Estimated by a model fitted to DFT

compound & theory & remark & work of separation [J/m^2] \\
\hline
MoO$_2$(100) [P4$_2$/mnm]/CoAl(100) [Pm$\bar{3}$m] interface & ML-estimated r2SCAN+rVV10 & - & 3.2 \\
PtCoO$_2$(0001) [R$\bar{3}$m]/Y$_3$TaO$_7$(110) [C222$_1$] interface & ML-estimated r2SCAN+rVV10 & this method failed a lab check: work of separation & 2.7 \\
Fm-3m Ca(110) on Pnnm RuSb2(010) & ML-estimated r2SCAN+rVV10 & this method failed a lab check: work of separation & 2.1 \\
In(101)/Li$_3$PO$_4$(010) interface & ML-estimated r2SCAN+rVV10 & this method failed a lab check: a work of adhesion's change between two substrates & 0.4 \\
Zr$_2$InN(0001) [P6$_3$/mmc]/CoGa(110) [Pm$\bar{3}$m] interface & ML-estimated r2SCAN+rVV10 & - & 4.2 \\
R-3 BaSnF6(11-20) on P42/nmc HfO2(001) & ML-estimated r2SCAN+rVV10 & - & 1.4 \\
P4/mcc TaTe4(100) on P6/mmm NbB2(10-11) & ML-estimated r2SCAN+rVV10 & - & 0.9 \\
CuAl(10$\bar{1}$) [C2/m]/LiPd(0001) [P$\bar{6}$m2] interface & ML-estimated r2SCAN+rVV10 & - & 3.2 \\
TaP(001) [I4$_1$md]/K$_2$MgH$_4$(001) [I4/mmm] interface & ML-estimated r2SCAN+rVV10 & this method failed a lab check: work of separation & 1 \\
Ti$_3$AlC(100) [Pm$\bar{3}$m]/BaPbO$_3$(001) [Imma] interface & ML-estimated r2SCAN+rVV10 & this method failed a lab check: work of separation & 5.2 \\
Pd$_2$Si(0001) [P$\bar{6}$2m]/TiSe$_2$(0001) [P$\bar{3}$m1] interface & ML-estimated r2SCAN+rVV10 & - & 1 \\
Pm-3m Ba3SnO(110) on C2/m Pt3Si(10-1) & ML-estimated r2SCAN+rVV10 & - & 2.2 \\